Machine-learning estimates, not calculations

Within surrogate HSE06, N occupying one O site next to Mo substituting for Ga in β-Ga2O3 in C2/m (remark: shallow levels aren't counted) is found to have a ε(+2/+1) measured down from the conduction band edge of 1.95 eV. Within ML-HSE06, the Te_O-V_O pair in theta-Al2O3 in C2/m (remark: shallow levels aren't counted) is found to have a position of the +4/+3 level above the VBM of 0.54 eV.